Predictions of a model fitted to DFT for materials that may not exist (not calculations)

When amorphous tantalum silicon aluminum titanium oxide (Si/(Ta+Si+Al+Ti) = 0.23, Al/(Ta+Si+Al+Ti) = 0.1, Ti/(Ta+Si+Al+Ti) = 0.06) is calculated with ML-r2SCAN with HSE06's shift (remark: a learned potential made the glass; this method failed a lab check), the estimated Tauc optical gap is 4.70 eV.

When amorphous silicon magnesium oxide (Mg/(Si+Mg) = 0.46) is calculated with ML-r2SCAN with HSE06's shift (remark: a learned potential made the glass; this method failed a lab check), the estimated Tauc optical gap is 5.93 eV.

When amorphous Cu72Al28 oxide is calculated with ML-r2SCAN with HSE06's shift (remark: a learned potential made the glass; this method failed a lab check), the estimated Tauc optical gap is 3.40 eV.

We ran ML-r2SCAN with HSE06's shift on amorphous Y52Lu33Fe15 oxide (remark: a learned potential made the glass; this method failed a lab check) and found that its estimated Tauc optical gap is 4.32 eV.